Surrogate-model predictions

## cubic ZrRu(100)/cubic TaC(100)
estimated r2SCAN+rVV10 results
separation work: 5.22 J m⁻²

## R-3m PdCoO2(01-12) on Pnma LaLuO3(100)
estimated r2SCAN+rVV10 results
remark: this method failed a lab check: work of separation
separation work: 1.4 J m⁻²

## P63/mcm Mn5Ge3(10-10) on P63mc CdSe(11-20)
estimated r2SCAN+rVV10 results
remark: this method failed a lab check: work of separation
separation work: 0.9 J m⁻²

## L12 ScRh3(110)/trirutile Bi2MgO6(110)
estimated r2SCAN+rVV10 results
remark: this method failed a lab check: work of separation
separation work: 4.92 J m⁻²

## cubic Mo3Si(100)/cubic Tl2PtCl6(100)
estimated r2SCAN+rVV10 results
remark: this method failed a lab check: work of separation
separation work: 1.63 J m⁻²

## I4/mcm Pt3Ge(112) on P21/c Sr2B2O5(001)
estimated r2SCAN+rVV10 results
remark: this method failed a lab check: work of separation
separation work: 1.23 J m⁻²

## monoclinic LaTaO4(100)/orthorhombic LaGaO3(100)
estimated r2SCAN+rVV10 results
separation work: 1.61 J m⁻²

## R-3 ZnGeO3(0001) on P63/mmc Li3P(0001)
estimated r2SCAN+rVV10 results
separation work: 1.68 J m⁻²